Properties predicted by machine learning for possibly hypothetical materials (not calculations):

ML-r²SCAN run on Hf2Sc12Fe3Sn4Pt12 (space group No. 156), neutral Fe vacancy (V(Fe)), Fe-rich growth conditions finished: defect formation energy = 0.27 eV
ML-r2SCAN+rVV10 with HSE06 band edges run on Ho(10-10) on top of SrWO4(112) (remark: this method failed a lab check; 4f levels left out) finished: electron barrier = 0.70 eV
ML-r2SCAN with hybrid band edges, after melting in r2SCAN run on Si/Al0.7Ba0.3O1.35 interface (remark: this method failed a lab check) finished: electron barrier = 1.65 eV
ML-r2SCAN+rVV10 run on Zn3SeO6 (space group No. 148) finished: predicted band gap = 1.94 eV
ML-r2SCAN+rVV10 run on Pt2Si(101) covered by Sn(100) (remark: this method failed a lab check) finished: work of separation = 1.97 J/m²
ML-r²SCAN run on KRhSeS (space group No. 160), neutral Se vacancy (V(Se)), Se-rich growth conditions finished: defect formation energy = 2.74 eV
ML-r²SCAN run on amorphous 38.2MgO·34.7ZrO2·15.6La2O3·11.6HfO2 (remark: a learned potential made the glass) finished: static dielectric constant = 20.7
ML-HSE06 on a learned potential's paths run on AgAlCr4S8 (space group No. 216), interstitial S (S(i)) diffusion, path: the easiest finished: migration barrier = 0.51 eV
an ML model of a dielectric-dependent hybrid with spin–orbit coupling run on β-AlGa0.5In0.5O3/β-Al1.25In0.5Ga0.25O3, (−201) orientation, at the in-plane lattice constant of β-Al0.75Ga1.25O3 (remark: this method failed a lab check) finished: electron barrier from the first layer into the second = 0.35 eV
ML-r²SCAN run on C12H9BrN2 (space group P-1) finished: electronic permittivity by r2SCAN = 3.18
ML-r2SCAN+rVV10 run on In4SiS4 (space group No. 205), neutral S vacancy (V(S)), S-rich growth conditions finished: defect formation energy = 2.42 eV
ML-r²SCAN run on NdO (neodymium monoxide) (space group No. 15) finished: bulk modulus = 107 GPa
ML-HSE06 with spin–orbit coupling run on GaAs0.8125P0.1875/ZnSe on GaP(001) (remark: this method failed a lab check) finished: hole barrier from the first layer into the second = 0.84 eV
ML-r2SCAN+rVV10 run on ordered Cs1.5Rb1.5Te3As (space group No. 2) finished: bulk modulus = 12.5 GPa
ML-r²SCAN run on omega-phase titanium, Ru as a dilute alloying solute finished: heat of solution from its element = -0.37 eV
ML-HSE06 with spin–orbit coupling run on Ga0.5625Al0.4375As/Al0.4375Ga0.5625As0.9375Sb0.0625, (110) orientation, at the in-plane lattice constant of In0.25Ga0.75As (remark: this method failed a lab check) finished: hole barrier from the first layer into the second = -0.09 eV
ML-r2SCAN+rVV10 run on CaSr2S3 (space group No. 164) (remark: without LO-TO splitting) finished: top optical phonon = 293 cm⁻¹
ML-r2SCAN with HSE06 band edges run on ordered Cd0.2Zn0.8O (space group No. 119), N substituting for O (N(O)) (remark: further charges may be stable) finished: transition level above valence band (0/-1) = 1.62 eV
ML-r²SCAN run on LiPdGaO4 (space group R3) finished: mean electron mass = 1.72 electron masses
ML-HSE06 with spin–orbit coupling run on In0.1875Ga0.8125As0.625Sb0.375/Al0.0625In0.9375P, (001) orientation, at the in-plane lattice constant of InP (remark: this method failed a lab check) finished: electron barrier from the first layer into the second = 0.11 eV
ML-r²SCAN run on LaHfRhIr3 (space group No. 187) finished: bulk modulus = 206 GPa
ML-r²SCAN run on YCu2 on 4H-SiC(0001) finished: interface energy = 1.21 J/m²
ML-r2SCAN+rVV10 run on amorphous Al64La30Co6 oxide (remark: a learned potential made the glass) finished: Young's modulus = 106 GPa
ML-r2SCAN+rVV10 run on amorphous Si0.53Al0.23B0.13Ga0.11O0.74N0.683 (remark: a learned potential made the glass) finished: Young's modulus = 150 GPa